compound  space group  system  theory  remark  result
Na6YAs3  R-3m  (0001)-oriented surface  ML-r2SCAN meta-GGA  -  ionization potential 2.60 eV
interface of LaInO3 with YInO3 (substrate: Sr0.5Ca0.5Zr0.75Ti0.25O3(001))  -  -  an ML model of a dielectric-dependent hybrid + spin-orbit coupling  this method failed a lab check  barrier height for electrons going from the first layer to the second layer -0.17 eV
ZrTiIn2SnAu  Imm2  -  ML-r2SCAN meta-GGA  -  modulus of rigidity (G) 43.7 GPa
BaCu2BiSb  P4/nmm  neutral Ba vacancy (VBa), μ_Ba at the Ba-rich limit  ML-r²SCAN+rVV10  -  defect formation energy 3.99 eV
amorphous Ge54Te28Se18  -  -  ML-r²SCAN+rVV10  a learned potential made the glass  formation energy relative to the pure elements 0.02 eV atom⁻¹
Am2S3O12  Imm2  -  ML-r2SCAN meta-GGA  -  ε∞ 3.10
SrTe2O5  P2_1/c  -  ML-r2SCAN meta-GGA  -  average electron effective mass 1.95 m0
interface of NaNbO3 with PbTiO3 (substrate: NaNbO3(001))  -  -  an ML model of a dielectric-dependent hybrid + spin-orbit coupling  this method failed a lab check  barrier height for electrons going from the first layer to the second layer 0.20 eV
InF3(01-12) with a Cu3Al(001) overlayer  -  -  ML-r²SCAN+rVV10 with HSE06 band edges  this method failed a lab check  n-type Schottky barrier 0.55 eV
Ba in Au at 600 K  -  -  ML-r2SCAN meta-GGA  -  GB segregation free energy -1.63 eV
Ru in the Al matrix (T = 900 K)  -  -  ML-r2SCAN meta-GGA  -  GB segregation free energy -0.47 eV
cesium hexafluorostannate(IV)  P-3m1  -  an ML model of an optimally tuned hybrid with spin-orbit coupling  -  estimated Eg 10.97 eV
MgMoN2  P-6m2  -  ML-HSE06 with spin-orbit coupling where it matters, averaged at 300 K, over all directions  -  ⟨mh*⟩ (HSE06) 0.42 m0
C17H16ClNO2  P-1  -  ML-r²SCAN+rVV10  -  average electron effective mass 7.4 m0
barium titanium borate  R-3  -  ML-r²SCANh  -  ε∞ 3.59
BaTiGe2O7  C2  at T = 300 K  ML-r2SCAN meta-GGA  -  κL (isotopically pure) 3.7 W/m-K
Ca2In2O5  Pbcm  -  ML-HSE06 hybrid DFT  -  enthalpy of formation -2.22 eV atom⁻¹
Nb3NiGe3  C2/m  -  ML-r2SCAN meta-GGA  -  Drude plasma energy ħΩ_p 2.40 eV
Ba2Ra2Ge2Bi3O13  P-42_1m  -  ML-r2SCAN meta-GGA  -  average linear thermal expansivity at T = 300 K 11.0 ×10⁻⁶ K⁻¹
single-layer GaS in contact with Pt3Sn(111)  -  -  ML-r²SCAN+rVV10  -  work of adhesion W_adh for rigid separation 0.42 J/m2
a-Al0.36Hf0.35Nb0.24Sr0.05O1.89  -  -  ML-r²SCAN with HSE06's shift  a learned potential made the glass; this method failed a lab check  estimated Tauc band gap 4.45 eV
Zn3AsPO8  P1  -  ML-HSE06 hybrid DFT  -  estimated Eg 4.79 eV
Th6CuRh3Au4Br10  Cm  -  ML-r2SCAN meta-GGA  -  estimated Eg 0.13 eV
RbCl(100)/hexagonal BN(0001)  -  -  ML-r²SCAN+rVV10 with HSE06 band edges  -  barrier height for holes going from the film to the substrate -0.23 eV